Properties predicted by machine learning:

According to ML-r2SCAN, Hf$_2$Pt(100) [No. 136] has a work function of 3.89 eV.